Surrogate-model predictions

Compound, Functional, Work of separation [J/m²]
dicesium trisulfide (110) [Cmc2₁] on top of BaMg₂As₂(0001) [P-3m1], ML-predicted r2SCAN+rVV10, 0.3
NdCd(110) [Pm-3m] on top of Pd₄Se(100) [P-42₁c], ML-predicted r2SCAN+rVV10, 3.6
zirconium tritelluride (001) [P2₁/m] on top of lanthanum dihydride (110) [Fm-3m], ML-predicted r2SCAN+rVV10, 1.3
rubidium tetrafluoroaluminate (100) [P4/mbm] on top of zinc germanium nitride (100) [Pna2₁], ML-predicted r2SCAN+rVV10, 1